Machine-learning estimates, not calculations

monoclinic HfO2, Ni_i interstitial next to an extra, interstitial O atom by estimated HSE06 -> energy gain upon Ni_i(+1) + O_i(-2) → Ni_i–O_i(-1) 0.97 eV